Estimates, from a fitted model

For each compound: ML-estimated formation enthalpy [eV/atom]; ML-estimated volume modulus [GPa]; ML-estimated Debye temperature [K]
Cd(BO2)2 = -2.36, 159, 555
BaSbF7 = -3.08, 35.5, 263
LaRu (space group Pm-3m) = -0.22, 86, 182
SnIAs = -0.26, 27.4, 167
CePt3 = -0.94, 171, 225
YGaF6 = -3.70, 17.9, 345
Tm3Al11 = -0.36, 80, 379
EuAgF4 = -3.09, 76, 251
K3Na(MoS4)2 = -1.01, 17.0, 199
NbAsCl10 = -1.01, 8.9, 157
SrAs = -1.20, 45.8, 252
LaSi5.274Pt0.586 = -0.47, 108, 401
Ni2CrGa = -0.21, 164, 289
Rb3Be2F7 = -3.36, 27.5, 260
La6SO12 = -3.47, 120, 371
TlGeBr2Cl = -0.83, 14.7, 123